# A fitted model's guesses for known or invented materials (not simulated directly)

| Formula | Space group | System | Method | Remark | Result |
|---|---|---|---|---|---|
| NiPt in contact with amorphous HfO$_{2}$, with 2 O/nm² at the interface | - | - | ML-r²SCAN | a learned potential made the glass | W$_{sep}$ (unrelaxed) 2.1 J/m² |
| Ca$_{4}$AuBiO | No. 107 | (110) face | ML-r2SCAN+rVV10 | - | surface energy γ 0.8 J/m² |
| interface of SrSnO$_{3}$ with SrTi$_{0.75}$Sn$_{0.25}$O$_{3}$ on KSbO$_{3}$(001) | - | - | an ML model of a dielectric-dependent hybrid with spin–orbit coupling | this method failed a lab check | VBO (SrSnO$_{3}$ relative to SrSn$_{0.25}$Ti$_{0.75}$O$_{3}$) -0.7 eV |
| CoNi$_{3}$As$_{2}$ | No. 72 | - | ML-r²SCAN | - | plasma energy ħω_p 3.5 eV |